Tm-Cu-In compound Tm₃Cu₂In [P4/mmm]; ML-r2SCAN; heat of formation -0.37 eV atom⁻¹
Ca2GaCoSiRh4 [Pmma]; ML-r2SCAN; heat of formation -0.66 eV atom⁻¹